Formula & Symmetry & Case & Method & Remark & Result \\
\hline
Ca$_{5}$Si$_{2}$N$_{6}$ & C2/m & P$_\text{Si}$ defect, in the growth that favours it most & ML-r2SCAN with HSE06 band edges & further charges may be stable & defect formation enthalpy with the Fermi energy at midgap 0.29 eV \\
ordered In$_{0.75}$Al$_{0.25}$P & P$\bar{4}$3m & H$_\text{i}$ defect & an ML model of the study of a defect (r2SCAN, against HSE06's band edges) & further charges may be stable & defect formation energy for a midgap Fermi level, minimized over the allowed atomic chemical potentials 1.81 eV \\
HgCdTeSe & R3m & Li$_\text{Cd}$ defect, in the growth that favours it most & ML-r2SCAN+rVV10 with HSE06 band edges & further charges may be stable & defect formation enthalpy with the Fermi energy at midgap 0.29 eV \\
ordered Cd$_{0.2}$Zn$_{0.8}$Te & P3m1 & Al$_\text{Zn}$ defect & an ML model of the study of a defect (r2SCAN+rVV10, against HSE06's band edges) & further charges may be stable & defect formation energy for a midgap Fermi level, minimized over the allowed atomic chemical potentials 0.24 eV \\
Sr$_{2}$HgZnSe$_{4}$ & I$\bar{4}$2m & N$_\text{Se}$ defect, in the growth that favours it most & ML-r2SCAN+rVV10 with HSE06 band edges & further charges may be stable & defect formation enthalpy with the Fermi energy at midgap 3.96 eV \\
KLaTe$_{2}$ & R$\bar{3}$m & F$_\text{Te}$ defect, in the growth that favours it most & ML-r2SCAN+rVV10 with HSE06 band edges & further charges may be stable & defect formation enthalpy with the Fermi energy at midgap 0.40 eV \\
AlTaO$_{4}$ (aluminium tantalate) & C2/m & F$_\text{O}$ defect, in the growth that favours it most & ML-r2SCAN with HSE06 band edges & further charges may be stable & defect formation enthalpy with the Fermi energy at midgap -0.63 eV \\
LaSe$_{2}$ (lanthanum diselenide) & Pm & Nb$_\text{i}$ defect & an ML model of the study of a defect (r2SCAN, against HSE06's band edges) & further charges may be stable & defect formation energy for a midgap Fermi level, minimized over the allowed atomic chemical potentials 3.09 eV \\